Machine-learning estimates, not calculations

| formula | theory | work of separation [J/m²] |
|---|---|---|
| rhombohedral alumina(0001) covered by lithium selenide (111) | ML-predicted r2SCAN+rVV10 | 1.4 |
| K$_{2}$PtS$_{2}$(011) covered by CaGa$_{4}$O$_{7}$(100) | ML-predicted r2SCAN+rVV10 | 0.7 |